These calculated values have been blurred a little, so none is exact

At the approximate HSE06 level, Sc on Hf's site next to interstitial F in baddeleyite-type HfO2 (remark: Sc_Hf–F_i can rearrange into a lower defect; F_i can rearrange into a lower defect) shows an association energy for Sc_Hf(-1) + F_i(-1) → Sc_Hf–F_i(-2) of -0.49 eV.